formula & space group & functional & estimated VBM–CBM gap [eV] \\
\hline
CeRbOTe & No. 129 & ML-HSE06 & 2.80 \\
Cs₂SeI₂Br₄ & No. 87 & ML-HSE06 & 2.02 \\
UInBr₆ & No. 61 & ML-HSE06 & 1.77 \\
Zn3Te2S & P31m & ML-HSE06 & 1.59 \\
Na3LiMg2U2S8 & I-4m2 & ML-HSE06 & 2.02 \\
NbTiYO₆ & No. 33 & ML-HSE06 & 4.72 \\
TiSn2V3(AsO4)6 & P1 & ML-HSE06 & 2.33 \\
Y4Mg2Ag3Se3 & R3m & ML-HSE06 & 0.00 \\
CsMgP & P63/mmc & ML-HSE06 & 1.69 \\
In₁₅PtSe₁₆S₈ & No. 8 & ML-HSE06 & 1.40 \\
Sn15NiS48 & P1 & ML-HSE06 & 1.28 \\
Cr₂MnRb₂Se₆ & No. 12 & ML-HSE06 & 0.69 \\